# Machine-learning estimates for materials that may not exist

With ML-HSE06+SOC, we obtain for AlAs0.5625Sb0.4375/In0.125Al0.875As on InP(001) (remark: this method failed a lab check) a hole barrier from the first layer into the second of 0.30 eV.
Calculations on the (110) Sr2Sc2O5 surface (P4/mmm) with ML-r2SCAN meta-GGA yield an ionization energy of 4.62 eV.
Calculations on an interstitial Mg atom in Te17Se12 (P1) with an ML model of the study of a defect (r2SCAN+rVV10, against HSE06's band edges) (remark: further charges may be stable) yield a defect's formation energy in mid-gap, under the growth that favours it of 1.03 eV.
With ML-r2SCAN meta-GGA, we obtain for the (0001) Hf2AlGaC2 surface (P31m) a surface energy of 1.47 J/m2.
With ML-r2SCAN+rVV10 with HSE06 band edges, we obtain for a Zr-site vacancy in Li11ZrSb5 (Cm) (remark: further charges may be stable) a transition level above valence band (0/-1) of 0.16 eV.
Calculations on a dilute As solute in Fe (Im-3m) with ML-r2SCAN meta-GGA yield a heat of solution from its element of 0.08 eV.
With ML-r2SCAN meta-GGA, we obtain for Cu3LiRh2 (P21/c) a plasma frequency of 3.86 eV.
With ML-r2SCAN with HSE06's shift, we obtain for amorphous 83HfO2-11.7Nb2O5-5.3Bi2O3 (mol%) (remark: a learned potential made the glass; this method failed a lab check) an estimated Tauc gap of 4.24 eV.
With ML-r2SCAN meta-GGA, we obtain for Ni and Sc on each other's sites in Ni2CaSc (P63/mmc) (charge: 0) an energy to exchange two nearby atoms of 2.37 eV.
With ML-HSE06 with spin-orbit coupling where it matters, over all directions, we obtain for Cr2SnO4 (Fd-3m) a mean electron effective mass of 0.77 m_e.
With ML-r2SCAN meta-GGA, we obtain for SrLi4Mg2As2Se8 (P-1) (remark: without LO-TO splitting) a highest zone-center phonon frequency of 356 cm-1.
Calculations on interstitial Mg in AlTaO4 (Pbcn) with an ML model of the study of a defect (r2SCAN, against HSE06's band edges, with one trapped carrier's self-interaction removed) (remark: further charges may be stable) yield a defect's formation energy in mid-gap, under the growth that favours it of -0.84 eV.
Calculations on the V2B3/ZnTe(110) contact with ML-r2SCAN meta-GGA yield an interface energy of 2.02 J/m².
With ML-r2SCAN+rVV10, we obtain for amorphous 49Na2O-42Al2O3-9B2O3 (mol%) (remark: a learned potential made the glass) a formation energy of -2.69 eV/atom.
With ML-r2SCAN meta-GGA, we obtain for a-Si27Ge22Te51 (remark: a learned potential made the glass) a static dielectric constant of 16.3.
With ML-r2SCAN meta-GGA, we obtain for Ho7Ni2Se2 (Imm2) a bulk modulus of 69 GPa.
Calculations on vacancy-mediated P self-diffusion in LaInPO (R-3m) (ion charge: 2, path: the easiest) with ML-HSE06 on a learned potential's paths yield a migration barrier of 1.42 eV.
With ML-r2SCAN meta-GGA, we obtain for Ti2IrZn5 (Pbam) a phonon-limited resistivity at 300 K of 38.4 μΩ cm.
Calculations on the junction between Ge0.625Si0.375 and Ge on Si0.65625Ge0.34375(001) with ML-HSE06+SOC (remark: this method failed a lab check) yield a hole barrier from the first layer into the second of -0.40 eV.
With ML-r2SCAN meta-GGA, we obtain for the (001) RhMn2B4 surface (Immm) a work function of 4.25 eV.
Calculations on the (114) NpAu2Mn2 surface (I4/mmm) with ML-r2SCAN meta-GGA yield a work function of 3.71 eV.
Calculations on DyCo2Si2 (I4/mmm) with ML-r2SCAN meta-GGA yield a plasma frequency of 4.03 eV.
With ML-r2SCAN meta-GGA, we obtain for the (31-1) Ca5Se6 surface (C2/m) a surface energy of 0.41 J/m2.
With ML-r2SCAN with HSE06 band edges, we obtain for an O-site vacancy in Bi3AlO6 (R-3) (in the growth that favours it most) (remark: further charges may be stable) a formation energy with Fermi level in mid gap of 0.69 eV.
Calculations on the (10-11) LaCoSn surface (P-62m) with ML-RPBE yield an adsorption energy of H by RPBE of -0.69 eV.
Calculations on amorphous Co53Si47 oxide with ML-r2SCAN+rVV10 (remark: a learned potential made the glass) yield a density of 3.45 g/cm³.
Calculations on Ni(111) on C(110) (diamond structure) with ML-r2SCAN+rVV10 (remark: this method failed a lab check) yield a work of separation of 4.92 J/m².
Calculations on Ga5InP (P4/mmm) with ML-r2SCAN meta-GGA yield a formation energy of 0.09 eV/atom.
With ML-r2SCAN meta-GGA, we obtain for a-B73N12Ti15 (remark: a learned potential made the glass) a formation energy of -0.43 eV/atom.
Calculations on amorphous 88PbO-12TiO2 (mol%) with ML-r2SCAN meta-GGA (remark: a learned potential made the glass) yield a static dielectric constant of 20.3.
With ML-r2SCAN with HSE06 band edges, we obtain for the LaPt2/GaP(100) contact (remark: this method failed a lab check) an electron barrier of 1.05 eV.
Calculations on PtCr2Se6 (P-31m) with ML-r2SCAN+rVV10 yield a plasma frequency of 2.61 eV.